Machine-learning estimates, not calculations

Formula  System  Functional  Remark  +5/+4 level relative to the VBM [eV]
wurtzite AlN  first-neighbour pair formed by a single Al atom replacing N and Hf substituting for Al  ML-predicted HSE06  shallow levels aren't counted  1.15